Properties predicted by machine learning for possibly hypothetical materials.

formula; space group; system; method; result
BaSiC; F-43m; (111) surface; ML-DFT-r2SCAN; DFT-r2SCAN adsorption energy of atomic nitrogen -0.88 eV
W₂AgTl (110) surface; #225; -; ML-DFT-r2SCAN; DFT-r2SCAN adsorption energy of atomic oxygen -1.26 eV
Rh3NiAs2; P21/m; (001) surface; ML-RPBE; ΔE_H (RPBE) -0.31 eV
SrY3Hf13SbS27; P4/nmm; (201) surface; ML-RPBE; ΔE_N (RPBE) -0.27 eV
RuAl (110) surface; #221; -; ML-RPBE; ΔE_H (RPBE) -0.60 eV
LiCo₂Si (112) surface; #139; -; ML-RPBE; ΔE_O (RPBE) -0.69 eV
Ni₃Ga₄ (001) surface; #12; -; ML-DFT-r2SCAN; DFT-r2SCAN adsorption energy of atomic nitrogen 0.65 eV
Ba₃Fe₂O₆ (001) surface; #139; -; an ML model of the study of adsorption in HSE06 (starting from r²SCAN's structures); energy of adsorption of NH₃ from the Heyd–Scuseria–Ernzerhof (HSE06) functional -0.51 eV